Estimates, from a fitted model

Columns: ML-estimated characteristic Debye temperature [K]; ML-estimated formation energy [eV/atom]; ML-estimated nanoindentation hardness [gigapascals]
Hf4V2O, 251 -0.9 6.7
NdGdO3, 393 -3.8 6.4
V0.06Ta0.94, 254 -0.01 1.75
CuIr2Te3.9O0.1, 156 -0.27 2.97
NdNi2Sn, 254 -0.55 4.35
WO2.66F0.34, 360 -2.3 7.5
In2Pd8Se0.05S0.95, 267 -0.43 2.53
MnSi0.96C0.04, 660 -0.33 11.6
La(ZnRh)2, 226 -0.56 3.63
NdRh2P2, 361 -1.2 6.8
YMn2PdB2, 444 -0.52 10.1
Lu0.63Sc0.37MnSi, 371 -0.64 7.6
Fe0.128Ni0.192Ti2S4, 390 -1.4 3.55
La7Cd3, 156 -0.22 1.09
SrNa2Si4, 333 -0.21 3.12
Rb2Pd3S4, 165 -0.80 1.47
Dy3Ag2Al7 (R-3m), 358 -0.48 4.97
Yb2As (P4/nmm), 212 -1.1 2.40
Al0.87Nb0.13, 553 -0.26 4.12